# Machine-learning estimates for materials that may not exist (not calculations)

TmRuGe (Pnma), (010) surface by ML-r²SCAN -> work function φ 3.85 eV
bilayer LuHCl by ML-r2SCAN+rVV10 (remark: this method failed a lab check) -> reversible work of separation per unit interface area 0.236 J m-2